Estimates, from a fitted model

Columns: ML-estimated hardness H [GPa]; ML-estimated Debye characteristic temperature [K]
Tb$_{3}$Al$_{5}$S$_{12}$, 4.3, 367
V$_{3}$SnN$_{2}$, 5.1, 442
YNi$_{12}$, 3.8, 424
Sb$_{1.88}$As$_{0.12}$S$_{3}$, 0.8, 211
Zr$_{2}$GaC, 4.8, 472
ErMn2B2, 7.9, 473
La$_{2}$HoTaO$_{7}$, 7.6, 411
PbBr0.2Cl1.8 (Pnma), 0.33, 146
LaCrSe$_{3}$, 3.1, 270
AgTe3.84Al0.16Au, 1.4, 164
CuHgSbO$_{3}$, 2.7, 198
Co$_{3}$C$_{2}$, 12, 529
CCo$_{2}$Si$_{2}$Lu$_{2}$, 9, 372
HfTaZr, 3.0, 163
Al$_{4}$Si$_{3}$, 5.0, 502
Y$_{0.9}$Zr$_{0.1}$, 0.71, 231
Pb$_{7}$ClF$_{8}$, 1.1, 160
Zr$_{0.09}$Ni$_{0.91}$, 4.2, 421
BaAgAsO$_{3}$, 2.7, 242
CsPd2Br5, 1.1, 120
Sn$_{1.4}$Si$_{0.6}$O$_{4}$, 15, 618
GdSi$_{2}$Mo$_{2}$, 7.7, 385
AlCr$_{2}$P, 6.1, 537
NbAs$_{4.14}$P$_{0.06}$, 6.3, 391
Dy$_{2}$MoSi$_{4}$, 7.9, 442
BaSrSi, 1.6, 202
Y$_{2}$Be$_{6}$Fe$_{3}$Au$_{3}$, 9, 366
Sb$_{2}$Zn$_{11}$ (No. 200), 2.5, 237
barium yttrium oxide (BaY$_{2}$O$_{4}$) (No. 62), 7.1, 427
Pt$_{0.1}$Re$_{0.9}$, 8, 401
Mn$_{2.15}$Co$_{4.4}$Ru$_{0.6}$B$_{2}$, 9, 472
Mg$_{0.6}$Sc$_{0.4}$Zn, 3.5, 360